Neural-network predictions for real and hypothetical materials (not first-principles results):

Compound, Functional, Remark, Predicted Tauc gap [eV]
melt-quenched amorphous Ge58Se19Ga13Sb10, ML-r²SCAN with HSE06's shift, a learned potential made the glass; this method failed a lab check, 0.5
melt-quenched amorphous SiO2-Ta2O5-B2O3 (molar ratio 66.7:22.7:10.7), ML-r²SCAN with HSE06's shift, a learned potential made the glass; this method failed a lab check, 5.2
melt-quenched amorphous Si0.63Y0.18Ti0.15Ba0.04O1.36N0.34, ML-r²SCAN with HSE06's shift, a learned potential made the glass; this method failed a lab check, 3.9
melt-quenched amorphous Ta2O5-Al2O3 (molar ratio 60:40), ML-r²SCAN with HSE06's shift, a learned potential made the glass; this method failed a lab check, 4.8
amorphous Al63Fe37 oxide, ML-r²SCAN with HSE06's shift, a learned potential made the glass; this method failed a lab check, 4.1
amorphous Ti37Zr25Hf20Al18 oxide, ML-r²SCAN with HSE06's shift, a learned potential made the glass; this method failed a lab check, 4.3
melt-quenched amorphous SiO2-Bi2O3-Al2O3-MgO (molar ratio 69.4:8.8:8.8:12.9), ML-r²SCAN with HSE06's shift, a learned potential made the glass; this method failed a lab check, 4.9
melt-quenched amorphous Se76Ge17Te7, ML-r²SCAN with HSE06's shift, a learned potential made the glass; this method failed a lab check, 1.5
melt-quenched amorphous SrO-MgO (molar ratio 65:35), ML-r²SCAN with HSE06's shift, a learned potential made the glass; this method failed a lab check, 3.9
amorphous Hf53Fe26Sc21 oxide, ML-r²SCAN with HSE06's shift, a learned potential made the glass; this method failed a lab check, 4.4
amorphous Sc61Al39 oxynitride with 48% N, ML-r²SCAN with HSE06's shift, a learned potential made the glass; this method failed a lab check, 3.7
amorphous Si63Ni37 oxynitride with 15% N, ML-r²SCAN with HSE06's shift, a learned potential made the glass; this method failed a lab check, 4.6
melt-quenched amorphous Te41Sb37Al22, ML-r²SCAN with HSE06's shift, a learned potential made the glass; this method failed a lab check, 0.7
melt-quenched amorphous Hf0.73Zr0.14Al0.13O0.07N1.25, ML-r²SCAN with HSE06's shift, a learned potential made the glass; this method failed a lab check, 2.8
amorphous Ga18Ge19Se63, ML-r²SCAN with HSE06's shift, a learned potential made the glass; this method failed a lab check, 1.6
amorphous Hf22As27Se51, ML-r²SCAN with HSE06's shift, a learned potential made the glass; this method failed a lab check, 1.7